Properties predicted by machine learning for materials that may not exist:

[ML-r2SCAN] monoclinic Sn₄GeSe₆ (Cc): mean electron effective mass = 0.78 m_e
[ML-r2SCAN] tetragonal MnSr₂O₂F₂ (P4̄m2): mean electron effective mass = 0.49 m_e
[ML-r²SCAN+rVV10] Rb2AgScCl6 (P-3m1): mean electron effective mass = 4.5 m_e
[ML-r2SCAN] triclinic AlAsSe₃ (P1̄): mean electron effective mass = 0.67 m_e
[ML-r²SCAN+rVV10] orthorhombic ZnSiSe₂ (Pnma): mean electron effective mass = 0.46 m_e
[ML-r²SCAN+U] triclinic Zn₂NaAs₃O₁₀ (P1): mean electron effective mass = 0.42 m_e
[ML-r²SCAN+U] monoclinic U₅BaSi₃O₁₈ (P2₁/c): mean electron effective mass = 21.6 m_e
[ML-r²SCAN+rVV10] weberite Sr₂Sb₂O₇: mean electron effective mass = 0.35 m_e
[ML-r²SCAN+U] monoclinic InMnNa₂O₆ (C2): mean electron effective mass = 4.5 m_e
[ML-r2SCAN] monoclinic NbLuO₄ (P2/c): mean electron effective mass = 2.46 m_e
[ML-r2SCAN] tetragonal TcIn₈As₇S₃₂ (I4̄): mean electron effective mass = 5.9 m_e
[ML-r²SCAN+rVV10] monoclinic CuTlSe₄ (P2₁/c): mean electron effective mass = 0.48 m_e